Machine-learning estimates, not calculations

gallium phosphide (100) (F-43m) on cadmium oxide (100) (Fm-3m) by ML-estimated r2SCAN+rVV10 → work of separation 1.24 J/m²
RbLaSe2(10-14) (R-3m) on palladium sulfide (001) (P42/m) by ML-estimated r2SCAN+rVV10 → work of separation 0.92 J/m²
TbHg(110) (Pm-3m) on thorium disulfide (100) (Pnma) by ML-estimated r2SCAN+rVV10 (remark: this method failed a lab check: work of separation) → work of separation 1.65 J/m²
bismuth sulfide (100) (Pnma) on copper gallium diselenide (110) (I-42d) by ML-estimated r2SCAN+rVV10 → work of separation 0.39 J/m²
LaRu2(100) (Fd-3m) on titanium monoselenide (10-10) (P63/mmc) by ML-estimated r2SCAN+rVV10 → work of separation 2.23 J/m²
molybdenum dioxide (101) (P42/mnm) on copper indium telluride (110) (I-42d) by ML-estimated r2SCAN+rVV10 (remark: this method failed a lab check: work of separation) → work of separation 0.88 J/m²
zirconia(100) (Pca21) on rubidium iodide (110) (Fm-3m) by ML-estimated r2SCAN+rVV10 → work of separation 0.43 J/m²
P63/mmc AuSn(10-10) on P4/mmm CuAu(110) by ML-estimated r2SCAN+rVV10 → work of separation 1.77 J/m²
TmAu(110) (Pm-3m) on copper gallium telluride (110) (I-42d) by ML-estimated r2SCAN+rVV10 (remark: this method failed a lab check: work of separation) → work of separation 1.59 J/m²
discandium carbide (10-10) (P-3m1) on SrPd2(100) (Fd-3m) by ML-estimated r2SCAN+rVV10 → work of separation 2.89 J/m²
indium(001) (I4/mmm) on ZrRu(111) (Pm-3m) by ML-estimated r2SCAN+rVV10 → work of separation 3.5 J/m²
silver gallium sulfide (101) (I-42d) on calcium selenide (100) (Fm-3m) by ML-estimated r2SCAN+rVV10 → work of separation 0.5 J/m²